1. SrZn26O27(110) surface (F-43m, no. 216): ML-DFT-r2SCAN ionization energy 5.77 eV
2. Tl2In2Te3(10-1) surface (C2/m, no. 12): ML-DFT-r2SCAN ionization energy 4.40 eV
3. AgBi2AsO4(TeO3)2(110) surface (P-1, no. 2): ML-DFT-r2SCAN ionization energy 5.75 eV
4. Rb3TaTe4(100) surface (I-43m, no. 217): ML-r2SCAN+rVV10 ionization energy 5.03 eV
5. RbWOBr4(31-2) surface (C2/m, no. 12): ML-r2SCAN+U+rVV10 ionization energy 6.16 eV
6. Tl2NiTiO6(11-2) surface (C2/m, no. 12): ML-r2SCAN+U+rVV10 ionization energy 6.45 eV
7. YSmGaAlO6(010) surface (Pc, no. 7): ML-DFT-r2SCAN (remark: 4f levels left out) ionization energy 6.39 eV
8. CsLaS2 (R-3m), (10-14) surface: ML-r2SCAN+rVV10 ionization energy 4.55 eV
9. Ca2Si (Fm-3m), (111) surface: ML-DFT-r2SCAN ionization energy 2.75 eV
10. Tl2B2S5(130) surface (Cmcm, no. 63): ML-r2SCAN+rVV10 ionization energy 5.60 eV
11. WOS(0001) surface (P-3m1, no. 164): ML-r2SCAN+D4 ionization energy 5.73 eV
12. SnTiO3 (P-31m), (10-11) surface: ML-DFT-r2SCAN ionization energy 5.54 eV
13. BiPbSbO6(0001) surface (P312, no. 149): ML-DFT-r2SCAN ionization energy 5.88 eV
14. Ca3Fe3TaSi2O14 (P321), (10-10) surface: ML-DFT-r2SCAN ionization energy 6.42 eV
15. MnFe6Hg2O12(010) surface (Cm, no. 8): ML-r2SCAN+U ionization energy 5.45 eV
16. Y2Hf2TaAuO11(100) surface (Fd-3m, no. 227): ML-DFT-r2SCAN ionization energy 5.61 eV
17. LiTi2N3(010) surface (Immm, no. 71): ML-DFT-r2SCAN ionization energy 4.60 eV
18. Ra3Al3N5(10-1) surface (P-1, no. 2): ML-DFT-r2SCAN ionization energy 1.66 eV
19. Gd2W3O12 (C2/c), (010) surface: ML-r2SCAN+U+rVV10 ionization energy 8.09 eV
20. cation-ordered orthorhombic ZnTiN2(100) surface: ML-r2SCAN+rVV10 ionization energy 4.49 eV
21. ZnRe2O8(01-13) surface (P-3m1, no. 164): ML-DFT-r2SCAN ionization energy 8.92 eV
22. mullite-type Bi2Ga4O9(100) surface: ML-DFT-r2SCAN ionization energy 5.13 eV
23. Sr2InTaO6(001) surface (C2/m, no. 12): ML-DFT-r2SCAN ionization energy 4.67 eV
24. Zr(HPO3)2(21-31) surface (P-3, no. 147): ML-DFT-r2SCAN ionization energy 7.65 eV
25. AgAlS2(101) surface (P-4m2, no. 115): ML-DFT-r2SCAN ionization energy 6.08 eV
26. PbSb2Te4(001) surface (Pnma, no. 62): ML-r2SCAN+rVV10 ionization energy 4.91 eV
27. LiGa2AsSe2(001) surface (I-4m2, no. 119): ML-r2SCAN+rVV10 ionization energy 4.03 eV
28. Ni2HfO4(110) surface (Imma, no. 74): ML-DFT-r2SCAN ionization energy 4.98 eV
29. Cs2MgBr4(114) surface (I4/mmm, no. 139): ML-DFT-r2SCAN ionization energy 6.26 eV
30. Si3N4(0001) surface (P-3m1, no. 164): ML-DFT-r2SCAN ionization energy 6.88 eV
31. Mg3Zn2Si8As11P(11-2) surface (C2/m, no. 12): ML-DFT-r2SCAN ionization energy 5.09 eV
32. NaBaSnNbO6(110) surface (F-43m, no. 216): ML-DFT-r2SCAN ionization energy 6.40 eV